Surrogate-model predictions

GaP (F-43m), Mn migration by the interstitial mechanism, zinc-blende, charge +2 | estimated r2SCAN | migration barrier: 0.87 eV
BN (P63/mmc), interstitial Pd diffusion, hexagonal, charge +1 | ML-predicted r2SCAN | migration barrier: 0.2 eV
ZnTe (F-43m), Nb migration by the vacancy mechanism, zinc-blende, on Zn's site, paired with a vacancy of Zn, charge -2 | estimated r2SCAN | kinetic barrier to long-range diffusion: 1.55 eV
Al2O3 (C2/m), C_i [0], θ-phase | surrogate r2SCAN | hopping barrier for long-range diffusion: 1.66 eV
C54 TiSi2, Li_Si-V_Si pair | surrogate r2SCAN | energy barrier for diffusion (excluding formation): 1.22 eV
YOF, interstitial Cr atom carrying total charge +2, rhombohedral | ML-r2SCAN | diffusion barrier: 2.05 eV
Au (Fm-3m), tantalum migration by the vacancy mechanism, fcc, on Au's site, paired with a vacancy of Au | ML-estimated r2SCAN | kinetic barrier to long-range diffusion: 1.12 eV
MgO (Fm-3m), substitutional Se on the O sublattice diffusing with a O vacancy, q = +2, rock-salt | ML-r2SCAN | migration barrier: 2.8 eV
SiC (F-43m), Zr_C-V_C pair with charge -1, 3C | ML-predicted r2SCAN | activation energy for migration: 5.14 eV
ZrSiO4 (I41/amd), interstitial scandium diffusion, zircon-type, charge +3 | surrogate HSE06 | activation energy for migration: 0.59 eV
Cu2O (Pn-3m), B_i with charge +3, cuprite | ML-r2SCAN | migration energy: 1.03 eV
Si2N2O, mobile interstitial Sn, q = +2, orthorhombic | ML-estimated HSE06 | migration enthalpy: 0.89 eV
ZrO2, He on interstitial sites, q = 0, tetragonal | ML-r2SCAN | migration enthalpy: 1.29 eV
HfSiO4 (I41/amd), Mo interstitial with charge +3, zircon-type | ML-predicted r2SCAN | rate-limiting migration barrier: 1.06 eV
InP (F-43m), migration of interstitial Pt, zinc-blende, charge 0 | ML-predicted r2SCAN | migration enthalpy: 0.74 eV
Si3N4 (P63/m), migration of interstitial carbon, β-phase, charge +2 | ML-estimated r2SCAN | activation energy for migration: 0.8 eV
LaAlO3 (R-3c), interstitial Pt diffusion, rhombohedral, charge +4 | estimated r2SCAN | migration barrier: 2.79 eV
bulk 2H-MoS2, +1 state of Ni on interstitial sites | ML-estimated r2SCAN | migration energy: 0.75 eV
zinc-blende AlAs, 0 state of Cd_int | ML-estimated HSE06 | energy barrier for diffusion (excluding formation): 0.87 eV
C, mobile interstitial Al in charge state -1, diamond-cubic | estimated r2SCAN | hopping barrier for long-range diffusion: 2.97 eV
ZnS, Sb_i(-1), zinc-blende | ML-estimated HSE06 | migration barrier: 0.79 eV
HfO2 (Pca21), Se migration by the vacancy mechanism, polar orthorhombic, on O's site, paired with a vacancy of O, charge +2 | surrogate r2SCAN | hopping barrier for long-range diffusion: 2.01 eV
ZnSe (F-43m), interstitial Co diffusion, zinc-blende, charge +1 | estimated r2SCAN | rate-limiting migration barrier: 0.44 eV
ZnO (P63mc), interstitial Mo diffusion, wurtzite, charge 0 | ML-estimated HSE06 | diffusion barrier: 1.14 eV
Mo (Im-3m), As migration by the vacancy mechanism, bcc, on Mo's site, paired with a vacancy of Mo | surrogate r2SCAN | rate-limiting migration barrier: 1.54 eV
SiGe, S interstitial with charge -2, ordered zinc-blende | ML-estimated r2SCAN | migration barrier: 1.19 eV
fluorite CaF2, Zr_int, q = +2 | ML-predicted r2SCAN | energy barrier for diffusion (excluding formation): 2.43 eV
rhombohedral LiTaO3, +2 state of the Hf interstitial | ML-r2SCAN | kinetic barrier to long-range diffusion: 2.26 eV
InGaAs2 (P-4m2), Ag on interstitial sites in the +2 charge state, ordered zinc-blende | ML-predicted r2SCAN | energy barrier for diffusion (excluding formation): 0.5 eV
In2O3, W_i(+6), bixbyite | ML-r2SCAN | long-range migration barrier: 1.78 eV
TiO2 (P42/mnm), Br_O bound to a nearest-neighbour O vacancy with charge +3, rutile | ML-r2SCAN | migration barrier: 1.82 eV
GeO2, interstitial N carrying total charge 0, rutile | ML-estimated r2SCAN | migration enthalpy: 1.25 eV